Surrogate-model predictions.

Crystal, Symmetry, Theory, Remark, Result
NiAl (110)/1L-α-In2Se3 (octahedral In down) junction, -, ML-r2SCAN+rVV10 with HSE06 band edges, this method failed a lab check, Schottky barrier Φ_n -0.1 eV
monoclinic Ga7BN8, Cm, ML-r2SCAN+rVV10, without LO-TO splitting, highest optical phonon frequency at Γ 782 cm^-1